# Estimates from a network trained on simulations

We ran ML-r²SCAN on Mg2AgZnN (P2_1/m, monoclinic) and found that its shear modulus is 33.4 GPa.

We ran ML-r²SCAN on CaPtSi (P2_13, cubic) and found that its phonon-limited resistivity at 300 K is 26.3 μΩ cm.

When strontium dissolved at low concentration in Mo is calculated with ML-r²SCAN, the heat of solution from its element is 4.84 eV.

We ran ML-r2SCAN+rVV10 on Ba4In2Se2S5 (P4/mbm, tetragonal) and found that its predicted band gap is 2.71 eV.

When the (211) surface of Ba2CaBi2 (Pnma) is calculated with ML-r2SCAN+rVV10, the ionization energy is 3.20 eV.

We ran ML-r²SCAN on PtGeS3 (P-1) and found that its predicted band gap is 1.49 eV.

We ran ML-r²SCAN on Ti2Ag(101) (I4/mcm, tetragonal) and found that its surface energy is 1.66 J/m2.

When In0.625Ga0.375Sb/In0.75Ga0.25As0.375P0.625 on InAs(001) is calculated with ML-HSE06 + spin-orbit coupling (remark: this method failed a lab check), the electron barrier from the first layer into the second is -0.46 eV.

We ran an ML model of the study of a defect (r2SCAN, against HSE06's band edges) on substitutional calcium on the aluminum site in rock-salt AlN (remark: further charges may be stable) and found that its defect's formation energy in mid-gap, under the growth that favours it is 1.92 eV.

We ran ML-r²SCAN on Li8Zn5GaN7 (P2_1/c, monoclinic) and found that its mean electron mass is 0.234 m_e.

We ran ML-r2SCAN+rVV10 on the AgAlS2(101)/Co2Si(101) interface (remark: this method failed a lab check) and found that its work of separation is 2.00 J/m².

When the (111) surface of Sc2TaGe2 (P4/mbm) is calculated with ML-RPBE, the adsorption energy of H by RPBE is -1.03 eV.

We ran ML-r²SCAN on Sc20Zn9In4Sn3 (Pmmn, orthorhombic) and found that its predicted band gap is 0.00 eV.

We ran ML-r2SCAN+rVV10 on amorphous Si73Zr27 oxynitride with 52% N (remark: a learned potential made the glass) and found that its density is 3.58 g/cm³.

When KBa3Hf2TaO10 (Amm2, orthorhombic) is calculated with ML-r²SCAN, the bulk modulus is 124 GPa.

We ran ML-r2SCAN+rVV10 on α-NaFeO2-type KCeS2 (at T = 300 K) and found that its isotopically pure lattice thermal conductivity is 5.0 W/(m K).

When Ag3Te8Ir6Se4(211) (P4_2/mnm, tetragonal) is calculated with ML-r²SCAN, the surface energy is 0.68 J/m2.

When Ag4Te2Se3S3 (C2/m, monoclinic) is calculated with ML-r2SCAN+rVV10, the mean electron mass is 0.39 m_e.

When the Ru(10-11)–WSe2 monolayer interface is calculated with ML-r2SCAN+rVV10 with HSE06 band edges (remark: this method failed a lab check), the electron barrier is 0.87 eV.

We ran ML-r2SCAN+rVV10 on Rh(111) on TaSi2(11−21) (C40 structure) (remark: this method failed a lab check) and found that its work of separation is 5.09 J/m².

We ran ML-r2SCAN+rVV10 on non-crystalline Ge0.48Te0.36As0.16 (remark: a learned potential made the glass) and found that its Young's modulus is 34.3 GPa.

We ran ML-r2SCAN with HSE06 band edges on substitutional palladium on the arsenic site in GaAs (F-43m, cubic) (at the allowed chemical potentials that minimize its formation energy) (remark: further charges may be stable) and found that its formation energy with Fermi level in mid gap is 2.11 eV.

When substitutional promethium on the tin site in MgSnAs2 (I-42d, tetragonal) (at the allowed chemical potentials that minimize its formation energy) is calculated with ML-r2SCAN+rVV10 with HSE06 band edges (remark: further charges may be stable), the formation energy with Fermi level in mid gap is 2.34 eV.

When CuAl4As3Te2(001) (I-4m2, tetragonal) is calculated with ML-r2SCAN+rVV10, the ionization energy is 5.27 eV.